The (100) surface of GdNi₂Ga [Pmma] was studied in ML-r2SCAN meta-GGA, where its work function equals 3.8 eV. a Nd₂O₂Se(0001)/InSe(0001) [P6₃/mmc] junction was studied in ML-r2SCAN+rVV10 (remark: this method failed a lab check), where its work of separation equals 0.3 J/m².